A (10-11) slab of strontium tin arsenide Sr14Sn3As12 (R3) (from the bulk band edges) was studied in ML-HSE06, where its electron affinity equals 2.37 eV.
YAuZn4 intermetallic (Immm) was studied in ML-r2SCAN, where its rms Fermi velocity ⟨v_F²⟩^(1/2) equals 6.68 ×10⁵ m/s.